A fitted model's guesses for real and hypothetical materials (not first-principles results):

When Ba0.5Sr0.5HfO3/Ba0.5Sr0.5Sn0.25Ti0.75O3 on Ba0.5Sr0.5Zr0.75Sn0.25O3(001) is calculated with an ML model of a dielectric-dependent hybrid + SOC (remark: this method failed a lab check), the hole barrier from the first layer into the second is -0.62 eV.
When Sr0.5Pb0.5Zr0.5Sn0.5O3/SrSnO3 on KTa0.25Nb0.75O3(001) is calculated with an ML model of a dielectric-dependent hybrid + SOC (remark: this method failed a lab check), the hole barrier from the first layer into the second is 1.36 eV.
We ran an ML model of a dielectric-dependent hybrid + SOC on the KTaO3/LaAlO3 heterojunction, strained to Ba0.5Pb0.5Ti0.25Ge0.75O3 (001) (remark: this method failed a lab check) and found that its hole barrier from the first layer into the second is -0.25 eV.
We ran an ML model of a dielectric-dependent hybrid + SOC on the K0.5Ag0.5TaO3/BaSnO3 heterojunction, strained to KSbO3 (001) (remark: this method failed a lab check) and found that its hole barrier from the first layer into the second is 0.67 eV.
We ran an ML model of a dielectric-dependent hybrid + SOC on the β-Al0.75In0.25GaO3/β-Al0.5In0.25Ga1.25O3 heterojunction, strained to β-Ga2O3 (010) (remark: this method failed a lab check) and found that its hole barrier from the first layer into the second is -0.08 eV.
We ran an ML model of a dielectric-dependent hybrid + SOC on PbTiO3/LaSc0.25Y0.75O3 on NaTa0.75Nb0.25O3(001) (remark: this method failed a lab check) and found that its hole barrier from the first layer into the second is 1.07 eV.
When PbHf0.25Ti0.75O3/Ba0.5Sr0.5Zr0.75Sn0.25O3 on LaAl0.25Sc0.75O3(001) is calculated with an ML model of a dielectric-dependent hybrid + SOC (remark: this method failed a lab check), the hole barrier from the first layer into the second is 1.51 eV.
We ran an ML model of a dielectric-dependent hybrid + SOC on β-Al1.25Ga0.75O3/β-Al1.5Ga0.5O3 on β-Ga2O3(001) (remark: this method failed a lab check) and found that its hole barrier from the first layer into the second is 0.09 eV.
When β-Al0.25Ga1.75O3/β-Al0.5In0.5GaO3 on β-Al1.25Ga0.75O3(−201) is calculated with an ML model of a dielectric-dependent hybrid + SOC (remark: this method failed a lab check), the hole barrier from the first layer into the second is -0.49 eV.
We ran an ML model of a dielectric-dependent hybrid + SOC on the β-Al0.75Ga1.25O3/β-Al0.5In0.5GaO3 heterojunction, strained to β-Al0.25In0.25Ga1.5O3 (001) (remark: this method failed a lab check) and found that its hole barrier from the first layer into the second is -0.22 eV.
When the YGa0.25Lu0.75O3/LaScO3 heterojunction, strained to LaScO3 (001) is calculated with an ML model of a dielectric-dependent hybrid + SOC (remark: this method failed a lab check), the hole barrier from the first layer into the second is 0.38 eV.
We ran an ML model of a dielectric-dependent hybrid + SOC on the β-Al0.5In0.25Ga1.25O3/β-Al1.25In0.25Ga0.5O3 heterojunction, strained to β-AlIn0.25Ga0.75O3 (−201) (remark: this method failed a lab check) and found that its hole barrier from the first layer into the second is 0.28 eV.
We ran an ML model of a dielectric-dependent hybrid + SOC on the Y0.5Bi0.5InO3/Ba0.5Pb0.5Hf0.75Ti0.25O3 heterojunction, strained to K0.5Na0.5Ta0.25Nb0.75O3 (001) (remark: this method failed a lab check) and found that its hole barrier from the first layer into the second is 0.30 eV.
We ran an ML model of a dielectric-dependent hybrid + SOC on the β-AlIn0.25Ga0.75O3/β-AlGaO3 heterojunction, strained to β-Al0.5In0.25Ga1.25O3 (−201) (remark: this method failed a lab check) and found that its hole barrier from the first layer into the second is 0.12 eV.
We ran an ML model of a dielectric-dependent hybrid + SOC on the SrHf0.5Sn0.5O3/K0.5Ag0.5NbO3 heterojunction, strained to KTaO3 (001) (remark: this method failed a lab check) and found that its hole barrier from the first layer into the second is -1.00 eV.
We ran an ML model of a dielectric-dependent hybrid + SOC on the β-Ga2O3/β-Al1.25In0.5Ga0.25O3 heterojunction, strained to β-In0.25Ga1.75O3 (001) (remark: this method failed a lab check) and found that its hole barrier from the first layer into the second is 0.20 eV.